- GaN(0001) contacted by Tl: ML-r²SCAN interfacial energy 1.63 J/m2